Surrogate-model predictions for materials that may not exist.

When Er$_5$Si$_3$ (space group P6$_3$/mcm) is calculated with ML-r2SCAN meta-GGA, the resistivity times mean free path is 36.7 ×10⁻¹⁶ Ω m².
When δ1-LiO$_4$PZn is calculated with ML-r2SCAN meta-GGA, the vibrational free energy (100 K) is 87.0 meV/atom.
We ran ML-r2SCAN+U on CuZrO3 (space group Imm2) and found that its predicted least direct gap is 1.94 eV.
When Pt$_9$ScZr$_2$ (space group P4/mmm) is calculated with ML-r2SCAN meta-GGA, the states at Fermi level is 0.300 per eV per atom.